Estimates for ideal, clean interfaces

ML-r2SCAN+rVV10 run on orthorhombic LaRh(111)/tetragonal LaSF(001) stack (remark: this method failed a lab check: work of separation) finished: work of separation = 1.16 J/m²